Rough figures, taken from calculations and perturbed at random

crystal; system; theory; remark; result
monoclinic HfO2; Si on Hf's site next to interstitial O; approximate HSE06; -; transition level above valence band (0/-2) 2.17 eV
monoclinic ZrO2; F atom occupying an O site paired with La replacing a Zr atom; approximate HSE06; the host may rearrange around F_O–La_Zr(+2); (+2/+1) level measured from the valence band maximum 0.36 eV